{"compound": "(111)-oriented La₃Ca surface", "space_group": "#221", "method": "an ML model of the study of adsorption in HSE06 (starting from r²SCAN's structures)", "adsorption energy of Cl by HSE06 [eV]": -2.93}
{"compound": "aluminum nitride", "space_group": "#186", "system": "nitrogen vacancy hopping, ion charge: -3, path: the easiest", "method": "ML-r²SCAN on a learned potential's paths", "migration barrier [eV]": 3.15}
{"compound": "RbAgGeBr6", "space_group": "P63mc", "method": "ML-HSE06", "formation energy [eV/atom]": -0.82}
{"compound": "Tb5P4Bi", "space_group": "I4/mmm", "method": "ML-r²SCAN+rVV10", "shear modulus [GPa]": 57}